Estimates for ideal, clean interfaces

{"formula": "tetragonal FePt(001)/loellingite FeAs2(010)", "xc": "ML-estimated r2SCAN+rVV10", "remark": "this method failed a lab check: work of separation", "work of separation [J/m²]": 2.99}
{"formula": "CuZn(110) deposited on ZnF2(110) (rutile structure)", "xc": "ML-estimated r2SCAN+rVV10", "remark": "this method failed a lab check: a work of adhesion's change between two substrates", "work of separation [J/m²]": 0.6}
{"formula": "P-6m2 WN(10-10) on C2/m Ga4GeO8(001)", "xc": "ML-estimated r2SCAN+rVV10", "remark": "this method failed a lab check: work of separation", "work of separation [J/m²]": 0.95}
{"formula": "I41/amd Mo2N(100) on Cmce CoGe2(201)", "xc": "ML-estimated r2SCAN+rVV10", "work of separation [J/m²]": 2.74}
{"formula": "tetragonal Ti5Se4(110)/γ′-Cu3Al(100)", "xc": "ML-estimated r2SCAN+rVV10", "work of separation [J/m²]": 1.43}
{"formula": "Pm-3m NdZn(100) on P-3m1 Ta2C(01-11)", "xc": "ML-estimated r2SCAN+rVV10", "work of separation [J/m²]": 2.88}
{"formula": "CuPd(110) deposited on O-terminated PdCoO2(0001) (delafossite structure)", "xc": "ML-estimated r2SCAN+rVV10", "remark": "this method has passed no lab check, and failed one on pairs that react", "work of separation [J/m²]": 2.92}
{"formula": "orthorhombic SrSnO3(001)/orthorhombic AlTaO4(010)", "xc": "ML-estimated r2SCAN+rVV10", "work of separation [J/m²]": 1.48}
{"formula": "trigonal Ni2In3(10-10)/rhombohedral Ga2O3(10-11)", "xc": "ML-estimated r2SCAN+rVV10", "remark": "this method failed a lab check: work of separation", "work of separation [J/m²]": 1.72}
{"formula": "P63/mmc MnSb(10-10) on F-43m InP(110)", "xc": "ML-estimated r2SCAN+rVV10", "remark": "this method failed a lab check: work of separation", "work of separation [J/m²]": 1.34}
{"formula": "fcc Pt(111)/hexagonal CaAgAs(0001)", "xc": "ML-estimated r2SCAN+rVV10", "remark": "this method failed a lab check: work of separation", "work of separation [J/m²]": 1.78}
{"formula": "tetragonal AgInSe2(101)/α-GaGeTe(0001)", "xc": "ML-estimated r2SCAN+rVV10", "work of separation [J/m²]": 0.22}
{"formula": "WC-type ZrTe(11-20)/orthorhombic YF3(101)", "xc": "ML-estimated r2SCAN+rVV10", "remark": "this method failed a lab check: work of separation", "work of separation [J/m²]": 0.61}
{"formula": "hcp Os(0001)/B2 VTc(110)", "xc": "ML-estimated r2SCAN+rVV10", "work of separation [J/m²]": 6.56}
{"formula": "TiAl(101) deposited on NbN(001) (rock salt structure)", "xc": "ML-estimated r2SCAN+rVV10", "remark": "this method has passed no lab check, and failed one on pairs that react", "work of separation [J/m²]": 2.38}
{"formula": "Fdd2 PdF4(100) on Imm2 SrSi6N8(010)", "xc": "ML-estimated r2SCAN+rVV10", "work of separation [J/m²]": 5.3}
{"formula": "rhombohedral NaHoS2(10-14)/orthorhombic SrZrO3(010)", "xc": "ML-estimated r2SCAN+rVV10", "work of separation [J/m²]": 1.51}
{"formula": "cubic Fe3O4(110)/cubic AlAs(110)", "xc": "ML-estimated r2SCAN+rVV10", "remark": "this method failed a lab check: work of separation", "work of separation [J/m²]": 1.52}
{"formula": "tetragonal MgF2(110)/hexagonal CdS(11-20)", "xc": "ML-estimated r2SCAN+rVV10", "work of separation [J/m²]": 0.33}
{"formula": "cubic PdCu3(110)/MAX-phase Ti2GaN(10-10)", "xc": "ML-estimated r2SCAN+rVV10", "work of separation [J/m²]": 2.09}
{"formula": "fluorite-type NiSi2(111)/α-Pa(110)", "xc": "ML-estimated r2SCAN+rVV10", "work of separation [J/m²]": 3.32}
{"formula": "Pm-3m NbRh3(100) on Fm-3m Al(100)", "xc": "ML-estimated r2SCAN+rVV10", "work of separation [J/m²]": 5.99}
{"formula": "B2 YAg(110)/hexagonal MoC(11-20)", "xc": "ML-estimated r2SCAN+rVV10", "work of separation [J/m²]": 3.67}
{"formula": "B2 HoRh(110)/orthorhombic SrNbO3(010)", "xc": "ML-estimated r2SCAN+rVV10", "work of separation [J/m²]": 2.91}
{"formula": "R-3c LaCuO3(01-12) on P4/mmm MnPt(001)", "xc": "ML-estimated r2SCAN+rVV10", "work of separation [J/m²]": 5.68}
{"formula": "bcc Nb(100)/trigonal Ni2In3(01-11)", "xc": "ML-estimated r2SCAN+rVV10", "work of separation [J/m²]": 3.05}
{"formula": "CoAl(110) deposited on NbN(110) (rock salt structure)", "xc": "ML-estimated r2SCAN+rVV10", "remark": "this method has passed no lab check, and failed one on pairs that react", "work of separation [J/m²]": 3.35}
{"formula": "I4/mmm Y2BiO2(001) on Pm-3n Mo3Ga(100)", "xc": "ML-estimated r2SCAN+rVV10", "work of separation [J/m²]": 2.69}
{"formula": "monoclinic ZrS3(001)/trigonal SrSb2O6(10-11)", "xc": "ML-estimated r2SCAN+rVV10", "work of separation [J/m²]": 0.33}
{"formula": "R-3m Sb(01-15) on Fm-3m PbSe(110)", "xc": "ML-estimated r2SCAN+rVV10", "remark": "this method failed a lab check: work of separation", "work of separation [J/m²]": 0.39}
{"formula": "Fm-3m TaN(100) on Cmc21 MoP2(010)", "xc": "ML-estimated r2SCAN+rVV10", "work of separation [J/m²]": 1.87}
{"formula": "hexagonal Dy(0001)/cubic LuNiSb(110)", "xc": "ML-estimated r2SCAN+rVV10", "remark": "this method failed a lab check: work of separation", "work of separation [J/m²]": 2.32}